Estimated by a model fitted to DFT

| compound | functional | remark | work of separation [J/m²] |
|---|---|---|---|
| CsCl-type LiTl(110) grown on cubic CoCr$_2$O$_4$(110) | surrogate r2SCAN+rVV10 | this method failed a lab check: work of separation | 2.1 |
| fcc Al(100) grown on hexagonal Tb(10$\bar{1}$0) | surrogate r2SCAN+rVV10 | - | 2.7 |
| Nb(110) coating on In$_2$O$_3$(0001) (corundum structure) | surrogate r2SCAN+rVV10 | this method failed a lab check: a work of adhesion's change between two substrates | 3.5 |
| cubic RhSi(100) grown on hexagonal Hf$_3$Al$_3$C$_5$(0001) | surrogate r2SCAN+rVV10 | - | 3 |